Machine-learning estimates, not calculations

Fm-3m Pt(111) on Im-3m Cr(111) by surrogate r²SCAN+rVV10 → work of separation (WoS) 5.3 J/m²
film of cubic LuMg(100) on tetragonal Ir$_3$Si(001) by surrogate r²SCAN+rVV10 → work of separation (WoS) 5.1 J/m²
film of tetragonal Sr$_2$Nb$_5$O$_9$(001) on cubic PbTe(100) by surrogate r²SCAN+rVV10 (remark: this method failed a lab check: work of separation) → work of separation (WoS) 0.8 J/m²
film of face-centered cubic Th(111) on monoclinic ZrO$_2$(110) by surrogate r²SCAN+rVV10 (remark: this method failed a lab check: work of separation) → work of separation (WoS) 1.7 J/m²
Ag(111) on Ti-ended Ti2GaC(0001) (211 MAX structure) by surrogate r²SCAN+rVV10 (remark: this method has passed no lab check, and failed one on pairs that react) → interfacial cleavage energy 3.3 J/m²
film of rutile-type IrO$_2$(101) on hexagonal HfB$_2$(10$\bar{1}$1) by surrogate r²SCAN+rVV10 → work of separation (WoS) 3.9 J/m²
film of tetragonal SrWO$_4$(001) on B1 HoN(100) by surrogate r²SCAN+rVV10 → work of separation (WoS) 0.8 J/m²
film of cubic YbHg(110) on CuAu-I-type MnPt(110) by surrogate r²SCAN+rVV10 → work of separation (WoS) 2.5 J/m²